# Learned estimates of DFT results for known or invented materials (not first-principles results)

With ML-r2SCAN meta-GGA, we obtain for OsZr on an amorphous ZrO2 substrate (remark: a learned potential made the glass; this method failed a lab check) an effective metal work function of 3.7 eV.
Calculations on crystalline Mo3Bi on an amorphous Al2O3 substrate with ML-r2SCAN meta-GGA (remark: a learned potential made the glass; this method failed a lab check) yield an effective metal work function of 4.2 eV.
Calculations on Ba3Ir on an amorphous ZrO2 substrate with ML-r2SCAN meta-GGA (remark: a learned potential made the glass; this method failed a lab check) yield an effective metal work function of 3.5 eV.
With ML-r2SCAN meta-GGA, we obtain for In on amorphous Al2O3 with 4.5 O/nm² between them (remark: a learned potential made the glass; this method failed a lab check) an effective metal work function of 4.8 eV.
With ML-r2SCAN meta-GGA, we obtain for crystalline Ni3Si on an amorphous ZrO2 substrate (remark: a learned potential made the glass; this method failed a lab check) an effective metal work function of 4.3 eV.
Calculations on crystalline W3MoC4 on an amorphous Al2O3 substrate, interfacial oxygen 7 nm⁻² with ML-r2SCAN meta-GGA (remark: a learned potential made the glass; this method failed a lab check) yield an effective metal work function of 4.9 eV.
With ML-r2SCAN meta-GGA, we obtain for Ta3Ag on an amorphous ZrO2 substrate (remark: a learned potential made the glass; this method failed a lab check) an effective metal work function of 3.9 eV.
With ML-r2SCAN meta-GGA, we obtain for crystalline ScNb on an amorphous HfO2 substrate, interfacial oxygen 4.5 nm⁻² (remark: a learned potential made the glass; this method failed a lab check) an effective metal work function of 3.5 eV.
With ML-r2SCAN meta-GGA, we obtain for crystalline Mo3HfN4 on an amorphous Al2O3 substrate (remark: a learned potential made the glass; this method failed a lab check) an effective metal work function of 3.5 eV.
With ML-r2SCAN meta-GGA, we obtain for Nb3Mg on an amorphous HfO2 substrate (remark: a learned potential made the glass; this method failed a lab check) an effective metal work function of 3.4 eV.
With ML-r2SCAN meta-GGA, we obtain for Fe3W on an amorphous HfO2 substrate (remark: a learned potential made the glass; this method failed a lab check) an effective metal work function of 4.1 eV.
With ML-r2SCAN meta-GGA, we obtain for Ru3Ti on an amorphous Al2O3 substrate, interfacial oxygen 4.5 nm⁻² (remark: a learned potential made the glass; this method failed a lab check) an effective metal work function of 4.8 eV.
Calculations on RuSc on an amorphous Al2O3 substrate with ML-r2SCAN meta-GGA (remark: a learned potential made the glass; this method failed a lab check) yield an effective metal work function of 3.6 eV.
With ML-r2SCAN meta-GGA, we obtain for TaV on an amorphous ZrO2 substrate (remark: a learned potential made the glass; this method failed a lab check) an effective metal work function of 3.9 eV.
With ML-r2SCAN meta-GGA, we obtain for largely disordered CrTi on an amorphous Al2O3 substrate, interfacial oxygen 7 nm⁻² (remark: a learned potential made the glass; this method failed a lab check) an effective metal work function of 3.8 eV.
With ML-r2SCAN meta-GGA, we obtain for crystalline HfTiC2 on an amorphous HfO2 substrate, interfacial oxygen 2 nm⁻² (remark: a learned potential made the glass; this method failed a lab check) an effective metal work function of 3.8 eV.